Estimated by a model fitted to DFT

Compound; Symmetry; Case; Functional; Remark; Result
zinc-blende InP; -; single Cu atom replacing In and Mo substituting for In on neighbouring sites; ML-HSE06; shallow levels aren't counted; thermodynamic +1/0 level above the valence band 0.62 eV
cubic Y2O3; Ia-3; 1NN complex of substitutional Zr on the Y site with C occupying one O site; ML-estimated HSE06; shallow levels aren't counted; distance of the +5/+3 level below the conduction band 3.28 eV
CoSi2; Fm-3m; Zr hopping via vacancies, fluorite-type, on Si's site, paired with a vacancy of Si; estimated r2SCAN; -; migration barrier 2.03 eV
ZnS; -; Sb_Zn-V_Zn pair, q = +1, zinc-blende; surrogate r2SCAN; -; migration barrier 1.91 eV
wurtzite GaN; -; nearest-neighbor pair of silicon at a gallium site and copper on the gallium site; ML-HSE06; -; binding energy (positive if they attract) (Cu_Ga(-1) + Si_Ga(+1) → Cu_Ga–Si_Ga(0)) 0.63 eV
rutile SnO2; -; complex of Br replacing an O atom and a Sn atom occupying an O site; estimated HSE06; shallow levels aren't counted; thermodynamic +3/+2 level above the valence band 1.75 eV
2H-AlN; -; one Cr atom in an interstitial position directly beside one Ta atom in place of a host Al atom; ML-estimated HSE06; shallow levels aren't counted; ε(+1/0) − E_V 4.2 eV
wurtzite BeO; -; vacancy-assisted Fe on Be sites (with V_Be), q = -3; ML-r2SCAN; -; migration barrier 2.08 eV
bixbyite In2O3; Ia-3; substitutional Ca on the In sublattice next to a Cl interstitial; estimated HSE06; shallow levels aren't counted; ε(+1/0) − E_V 0.41 eV
monoclinic HfO2; -; complex of phosphorus substituting for hafnium and a carbon atom at an interstitial site; ML-HSE06; -; binding energy (attraction positive) for P_Hf(+1) + C_i(0) → P_Hf–C_i(+1) 2.29 eV
HfZrO4; Pc; Ga on Zr's site next to La on Zr's site, an ordered alloy; estimated HSE06; -; binding energy with the Fermi level at mid-gap 0.13 eV
α-Al2O3; -; Si_Al substitutional defect immediately neighbouring Sn at a site normally held by Al; ML-estimated HSE06; shallow levels aren't counted; (+2/0) level measured from the valence band maximum 5.28 eV